Task: estimate the ML-r2SCAN meta-GGA result for cesium hexachlorotantalate [P-4].
Answer: band gap Eg neglecting spin-orbit coupling (r2SCAN) 3.16 eV

Task: estimate the ML-r2SCAN meta-GGA result for Ba(ORb)Br [Pnma].
Answer: phonon free energy at 200 K -15.1 meV atom⁻¹

Task: estimate the ML-r2SCAN+U result for Sm4Mg2TiGeO12 [P21/c].
Answer: volumetric mass density 7.00 g/cm3

Task: estimate the ML-r2SCAN meta-GGA result for NaScP2Se6 [Fdd2].
Answer: phonon free energy at 200 K 6.8 meV atom⁻¹

Q: What does ML-r2SCAN meta-GGA give for SrErAgS3(010) [Cmcm]?
A: The mean of the two principal surface stresses (tension positive) is -0.74 N/m.

Task: estimate the ML-r2SCAN+rVV10 result for I4/mmm In(001) on Fddd TiSi2(001).
Answer: Φ(In) − Φ(TiSi2) 0.42 eV

Q: What does ML-r2SCAN+rVV10 give for Hf3Te2(001) with a Nb3B2(111) overlayer?
A: The Φ(Nb3B2) − Φ(Hf3Te2) is 0.18 eV.

Task: estimate the ML-r2SCAN meta-GGA result for MgCdV2O7 [C2].
Answer: valence-band density-of-states effective mass 4.3 m_0

Task: estimate the ML-r2SCAN meta-GGA result for In2Co3Sn [R3m] (remark: probably metallic, and in good metals electrons carry most of the heat).
Answer: amorphous limit of the lattice thermal conductivity 0.796 W/(m·K)

Task: estimate the ML-r2SCAN meta-GGA result for Y6Sc7P5S9 [R-3].
Answer: percentage of solar radiation absorbed by an opaque slab 53.4 %

Q: What does ML-r2SCAN+rVV10 give for HgMo2O7 [P32]?
A: The Debye temperature is 269 K.

Q: What does ML-r2SCAN+SOC give for RbNaCa3O4 [Cm]?
A: The valence-band linear Rashba/Dresselhaus spin-splitting coefficient is 0.0759 eV Å.